Estimated by a model fitted to DFT

## fluorite CaF2, -2 state of S in interstitial configuration
ML-predicted r2SCAN results
migration energy: 0.87 eV

## SiC (space group P63mc), Sr_C bound to a nearest-neighbour C vacancy, q = -4, 4H
ML-r2SCAN results
diffusion barrier: 4.46 eV

## cuprite Cu2O, Sb interstitial [+5]
ML-r2SCAN results
migration enthalpy: 1.35 eV

## ZrN (space group Fm-3m), Zn_N–V_N pair, rock-salt
estimated r2SCAN results
migration enthalpy: 3.59 eV

## Si2N2O (space group Cmc21), interstitial Ba diffusion, orthorhombic, charge +2
ML-predicted HSE06 results
kinetic barrier to long-range diffusion: 1.3 eV

## InP (space group F-43m), Pt migration by the interstitial mechanism, zinc-blende, charge +1
ML-r2SCAN results
diffusion barrier: 0.68 eV

## BeO (space group P63mc), migration of interstitial arsenic, wurtzite, charge +1
surrogate r2SCAN results
diffusion barrier: 1.24 eV

## rhombohedral LiTaO3, interstitial Se with charge 0
ML-predicted r2SCAN results
migration energy: 0.95 eV

## GaAs (space group F-43m), interstitial yttrium diffusion, zinc-blende, charge +3
ML-predicted HSE06 results
migration barrier: 1.81 eV

## Ga2O3 (space group C2/m), B interstitial with charge -1, β-phase
ML-r2SCAN results
migration barrier: 1.59 eV

## zinc-blende BAs, Au atom at an interstitial site [+1]
surrogate r2SCAN results
activation energy for migration: 1.08 eV

## NiSi (space group Pnma), Fe substituting Si and migrating via a Si vacancy, orthorhombic
ML-estimated r2SCAN results
migration barrier: 1.66 eV

## TiO2, interstitial Ge atom in charge state +2, anatase
ML-r2SCAN results
migration barrier: 1.17 eV

## CdTe (space group F-43m), interstitial Mn atoms in the +2 charge state, zinc-blende
ML-estimated r2SCAN results
migration energy: 0.67 eV

## YOF, Ta_Y with a neighbouring V_Y [-1], rhombohedral
ML-estimated r2SCAN results
migration barrier: 3.45 eV

## GaN (space group P63mc), Cd_Ga bound to a nearest-neighbour Ga vacancy carrying total charge -4, wurtzite
surrogate r2SCAN results
migration enthalpy: 2.2 eV

## Al2O3 (space group C2/m), interstitial Nb diffusion, θ-phase, charge +2
surrogate r2SCAN results
migration barrier: 1.09 eV

## bixbyite Sc2O3, 0 state of S_O bound to a nearest-neighbour O vacancy
ML-HSE06 results
activation energy for migration: 3.18 eV

## Si3N4, +2 state of Sr in interstitial configuration, β-phase
ML-estimated r2SCAN results
rate-limiting migration barrier: 0.17 eV

## ZnO (space group P63mc), Fe migration by the interstitial mechanism, wurtzite, charge 0
ML-predicted r2SCAN results
hopping barrier for long-range diffusion: 0.68 eV

## Y2O3 (space group Ia-3), B migration by the interstitial mechanism, bixbyite, charge +1
ML-r2SCAN results
migration barrier: 1.5 eV

## YF3, mobile interstitial Fe [+2], orthorhombic
surrogate r2SCAN results
migration barrier: 1.51 eV

## MgO (space group Fm-3m), Co(i)(+3), rock-salt
ML-HSE06 results
long-range migration barrier: 1.24 eV

## α-quartz SiO2, interstitial Br atom, q = -1
ML-predicted HSE06 results
activation energy for migration: 0.23 eV

## CoSi2 (space group Fm-3m), substitutional B on the Co sublattice diffusing with a Co vacancy, fluorite-type
surrogate r2SCAN results
activation energy for migration: 2.41 eV

## ZrO2 (space group P21/c), vacancy-assisted Re on Zr sites (with V_Zr), q = -1, monoclinic
ML-HSE06 results
diffusion barrier: 3.4 eV

## zinc-blende ZnSe, Pt interstitial carrying total charge 0
ML-estimated r2SCAN results
migration barrier: 0.67 eV

## Hf0.5Zr0.5O2 in hafnia's polar orthorhombic form, with Hf and Zr in alternate (001) planes, B(i) in the +1 charge state
estimated r2SCAN results
kinetic barrier to long-range diffusion: 1.35 eV

## Si (space group Fd-3m), cobalt hopping via vacancies, diamond-cubic, on Si's site, paired with a vacancy of Si, charge +2
ML-r2SCAN results
migration energy: 1.45 eV

## bixbyite In2O3, Se(O) diffusing via V(O) [0]
surrogate HSE06 results
hopping barrier for long-range diffusion: 2.97 eV

## HfSiO4 (space group I41/amd), W in interstitial configuration [+3], zircon-type
ML-predicted r2SCAN results
migration barrier: 1.02 eV

## SnO (space group P4/nmm), interstitial S diffusion, tetragonal, charge +2
surrogate HSE06 results
diffusion barrier: 1.2 eV